Estimated by a model fitted to DFT

Within ML-predicted HSE06 hybrid DFT, Si on Hf's site next to interstitial K in monoclinic HfO2 [P21/c] is found to have a binding energy of the complex for (Si_Hf-K_i)^{0} formed from Si_Hf^{-1} + K_i^{+1} (isolated defects minus complex) of 1.07 eV.
A carbon interstitial next to a platinum substitutional on silicon (C_i–Pt_Si) in 4H-silicon carbide [P63mc] was studied in ML-estimated HSE06 hybrid DFT, where its binding energy of the complex for Fermi level at the conduction band minimum (isolated defects minus complex) equals 1.17 eV.
Within ML-predicted HSE06 hybrid DFT, a phosphorus substitutional on oxygen next to a fluorine substitutional on oxygen (P_O–F_O) in alpha-quartz silica is found to have a binding energy of the complex for (F_O-P_O)^{+2} formed from F_O^{+1} + P_O^{+1} (isolated defects minus complex) of -0.31 eV.
Within ML-estimated HSE06 hybrid DFT, an aluminum interstitial next to a rhenium substitutional on aluminum (Al_i–Re_Al) in sapphire (alumina) is found to have a binding energy of the complex for neutral pair from neutral constituents (isolated defects minus complex) of 4.51 eV.